Estimates for ideal, clean interfaces

- hexagonal carbon(0001) deposited on RbNdSe2(10-11): ML-r2SCAN+rVV10 (remark: this method failed a lab check: work of separation) work of separation 0.21 J/m²
- CuPd(110) coating on ditungsten carbide (111): ML-r2SCAN+rVV10 (remark: this method has passed no lab check, and failed one on pairs that react) work of separation 3.66 J/m²
- copper(001) coating on corundum-type indium oxide (0001): ML-r2SCAN+rVV10 (remark: this method failed a lab check: a work of adhesion's change between two substrates) work of separation 1.42 J/m²
- cubic lanthanum(111) deposited on lanthanum fluoride selenide (10-12): ML-r2SCAN+rVV10 (remark: this method failed a lab check: work of separation) work of separation 1.39 J/m²